Estimates for ideal, clean interfaces

Compound; Functional; Remark; Work of separation [J/m²]
CoPt(001)/PbTi3O7(001); surrogate r²SCAN+rVV10; this method failed a lab check: work of separation; 1.8
InBi(001)/Cs2PtCl6(110); surrogate r²SCAN+rVV10; this method failed a lab check: work of separation; 0.2
P63/mmc Ti2AlN(0001) on P-3m1 SrMg2N2(0001); surrogate r²SCAN+rVV10; this method failed a lab check: work of separation; 1.3
YPt3(110)/CdBr2(0001); surrogate r²SCAN+rVV10; this method failed a lab check: work of separation; 0.9
ScPd3(110)/monoclinic Al2O3(100); surrogate r²SCAN+rVV10; this method failed a lab check: work of separation; 1.1
cubic CdSe(110)/Si3Ge(112) [diamond structure (110)]; surrogate r²SCAN+rVV10; -; 1.2
Nb6C5(110)/NbIr(100); surrogate r²SCAN+rVV10; -; 4.8
Na(100)/AlSb(100); surrogate r²SCAN+rVV10; this method failed a lab check: work of separation; 1.2
Ta2AlC(0001)/MgSiN2(010); surrogate r²SCAN+rVV10; this method failed a lab check: work of separation; 3
I4/mcm TlInTe2(110) on Fddd Sc2Te3(001); surrogate r²SCAN+rVV10; -; 0.7
IrO2(101)/NbRu(101); surrogate r²SCAN+rVV10; -; 4.7
Immm Ti3B4(001) on R-3c CaCO3(0001); surrogate r²SCAN+rVV10; this method failed a lab check: work of separation; 1.1